Machine-learning estimates, not calculations

## ferroelectric orthorhombic HfO2, O vacancy next to a Cu dopant on a Hf site
surrogate hybrid DFT (HSE06) results
binding energy E_b (Cu_Hf^{3-} + V_O^{2-} -> (Cu_Hf–V_O)^{5-}, > 0 is attractive): 0.4 eV

## HfZrO4 (Pc), Y on Zr's site next to interstitial O, an ordered alloy
ML-hybrid DFT (HSE06) results
remark: shallow levels aren't counted
E_c − ε(2+/+): 5 eV

## aluminum nitride AlN, W dopant on an Al site next to a Ti dopant on an Al site
surrogate hybrid DFT (HSE06) results
binding energy E_b (Ti_Al^{+} + W_Al^{3+} -> (Ti_Al–W_Al)^{4+}, > 0 is attractive): -1.66 eV

## titanium nitride TiN, migration of the Ru_N–V_N pair
ML-DFT (r2SCAN) results
migration barrier: 3.67 eV

## gallium phosphide GaP, Te dopant on a P site next to a Re dopant on a Ga site
ML-predicted hybrid DFT (HSE06) results
remark: shallow levels aren't counted
ε(+/0) − E_v: 1.45 eV

## LaAlO3 (R-3c), Mn migration by the interstitial mechanism, rhombohedral, charge +3
surrogate DFT (r2SCAN) results
migration barrier: 1.43 eV

## sapphire (Al2O3), Li dopant on an Al site next to a Hf dopant on an Al site
ML-hybrid DFT (HSE06) results
remark: shallow levels aren't counted
ε(−/2−) − E_v: 7.73 eV

## α-quartz SiO2 (P3221), As on O's site next to Y on Si's site
ML-hybrid DFT (HSE06) results
remark: shallow levels aren't counted
ε(−/2−) − E_v: 5.61 eV

## hexagonal BN, Cr at an interstitial site next to an I dopant on a N site
surrogate hybrid DFT (HSE06) results
remark: shallow levels aren't counted
ε(2+/+) − E_v: 2.19 eV

## bixbyite Y2O3, Zn dopant on an Y site next to a P dopant on an Y site
ML-predicted hybrid DFT (HSE06) results
binding energy E_b (P_Y^{0} + Zn_Y^{-} -> (P_Y–Zn_Y)^{-}, > 0 is attractive): 0.72 eV

## β-Ga2O3 (C2/m), Cl on O's site next to Sb on Ga's site
ML-estimated hybrid DFT (HSE06) results
binding energy E_b (neutral pair from neutral constituents, > 0 is attractive): 0.05 eV

## 3C-SiC (F-43m), Pt on Si's site next to interstitial Be
ML-hybrid DFT (HSE06) results
remark: shallow levels aren't counted
ε(2+/+) − E_v: 0.07 eV

## gallium antimonide GaSb, interstitial Br diffusion, q = -1
surrogate DFT (r2SCAN) results
migration barrier: 0.98 eV

## rutile SnO2 (P4_2/mnm), Cu at an interstitial site next to a Te dopant on an O site
ML-estimated hybrid DFT (HSE06) results
remark: shallow levels aren't counted
ε(8+/6+) − E_v: 0.01 eV

## tungsten selenide WSe2 (P6_3/mmc), interstitial Cr diffusion, bulk 2H, q = +3
ML-estimated hybrid DFT (HSE06) results
migration barrier: 1.37 eV

## gallium arsenide GaAs, Se dopant on an As site next to a Nb dopant on a Ga site
estimated hybrid DFT (HSE06) results
remark: shallow levels aren't counted
ε(2+/+) − E_v: 0.16 eV

## zinc-blende AlAs (F-43m), Hf on Al's site next to Na on Al's site
ML-predicted hybrid DFT (HSE06) results
binding energy E_b (Hf_Al^{+} + Na_Al^{-} -> (Hf_Al–Na_Al)^{0}, > 0 is attractive): 0.49 eV

## C-type Sc2O3, P dopant on an O site next to a Ba dopant on a Sc site
surrogate hybrid DFT (HSE06) results
remark: shallow levels aren't counted
ε(0/2−) − E_v: 3.28 eV

## c-In2O3, Mo dopant on an In site next to an Al dopant on an In site
estimated hybrid DFT (HSE06) results
remark: shallow levels aren't counted
ε(2+/+) − E_v: 2.43 eV

## m-ZrO2, Si dopant on a Zr site next to an Ag dopant on a Zr site
ML-predicted hybrid DFT (HSE06) results
binding energy E_b (Ag_Zr^{0} + Si_Zr^{+} -> (Ag_Zr–Si_Zr)^{+}, > 0 is attractive): 0.87 eV

## zinc oxide ZnO, Mg dopant on a Zn site next to a Mg dopant on a Zn site
estimated hybrid DFT (HSE06) results
binding energy E_b (Mg_Zn^{0} + Mg_Zn^{0} -> (Mg_Zn–Mg_Zn)^{0}, > 0 is attractive): -0.01 eV

## indium phosphide InP, O at an interstitial site next to F at an interstitial site
surrogate hybrid DFT (HSE06) results
binding energy E_b (neutral pair from neutral constituents, > 0 is attractive): 0.44 eV

## indium gallium zinc oxide InGaZnO4 (P2/m), Ta dopant on a Ga site next to a Sn dopant on a Ga site, ordered alloy structure
ML-predicted hybrid DFT (HSE06) results
binding energy E_b (p-type limit, E_F = E_v, > 0 is attractive): -0.59 eV

## Ge, O at an interstitial site next to substitutional Pt
ML-predicted hybrid DFT (HSE06) results
binding energy E_b (Pt_Ge^{-} + O_i^{0} -> (Pt_Ge–O_i)^{-}, > 0 is attractive): 0.48 eV